Machine-learning estimates for real and hypothetical materials.

crystal	symmetry	method	polaronic hole mass [m₀]
Ga₇BN₈	Pna2₁	ML-r²SCAN+rVV10 and r²SCAN	2.12
Rb₂KAlO₃	Cmme	ML-r2SCAN	15.6